Within ML-r²SCAN with HSE06 band edges, S vacancy in MgS [P42/mnm] (remark: further charges may be stable) is found to have a transition level above valence band (0/-1) of 4.46 eV.
A native aluminum interstitial (Al_i) in Fr8Li4Al3BH24 [P4, tetragonal] was studied in ML-DD-RSH-CAM (remark: further charges may be stable), where its transition level above valence band (0/-1) equals 4.79 eV.
The strontium vacancy (V_Sr) in Sr18Sb4As6Pt5 [P63/mcm, hexagonal] was studied in ML-HSE (remark: further charges may be stable), where its transition level above valence band (0/-1) equals 0.09 eV.
Within ML-r²SCAN with HSE06 band edges, N on O's site in YIn3O6 [P21/m] (remark: further charges may be stable) is found to have a transition level above valence band (0/-1) of 1.78 eV.
Within ML-HSE, a hydrogen interstitial (H_i) in Zn2WO4 [C2/c, monoclinic] (remark: further charges may be stable) is found to have a transition level above valence band (0/-1) of 1.46 eV.
Within ML-r²SCAN with HSE06 band edges, mercury on the aluminum site (Hg_Al) in MnHg2AlS4 [I-42m, tetragonal] (remark: further charges may be stable) is found to have a transition level above valence band (0/-1) of 0.36 eV.
Rubidium replacing cesium (Rb_Cs) in Cs2NiC2 [P-3m1, trigonal] was studied in ML-DD-RSH-CAM (remark: further charges may be stable), where its transition level above valence band (0/-1) equals 2.09 eV.
Sb vacancy in MgSnSb2 [I-42d] was studied in ML-DD-RSH-CAM (remark: further charges may be stable), where its transition level above valence band (0/-1) equals 0.52 eV.
Germanium replacing arsenic (Ge_As) in PtSi3As2 [P1, triclinic] was studied in ML-r²SCAN with HSE06 band edges (remark: further charges may be stable), where its transition level above valence band (0/-1) equals 0.00 eV.
Zr on La's site in LaSiBO5 [P31] was studied in ML-HSE (remark: further charges may be stable), where its transition level above valence band (0/-1) equals 6.31 eV.
Within ML-r²SCAN+rVV10 with HSE06 band edges, nitrogen replacing selenium (N_Se) in Cd2ZnSe2S [Cmc21, orthorhombic] (remark: further charges may be stable) is found to have a transition level above valence band (0/-1) of 0.28 eV.
Within ML-HSE, Ca on Zr's site in Pb5ZrTi4O15 [Cmm2] (remark: further charges may be stable) is found to have a transition level above valence band (0/-1) of 0.08 eV.
Strontium replacing rubidium (Sr_Rb) in RbScAs2O7 [P21/c, monoclinic] was studied in ML-r²SCAN with HSE06 band edges (remark: further charges may be stable), where its transition level above valence band (0/-1) equals 4.31 eV.
Within ML-HSE, the sulfur vacancy (V_S) in Mo2O3S [P3m1, trigonal] (remark: further charges may be stable) is found to have a transition level above valence band (0/-1) of 1.27 eV.
Within ML-HSE, silver on the nickel site (Ag_Ni) in Ac6NiAgSbSe12 [R-3m, rhombohedral] (remark: further charges may be stable) is found to have a transition level above valence band (0/-1) of 0.44 eV.
The lithium vacancy (V_Li) in BaLi2SnTe4 [I222, orthorhombic] was studied in ML-DD-RSH-CAM (remark: further charges may be stable), where its transition level above valence band (0/-1) equals 0.11 eV.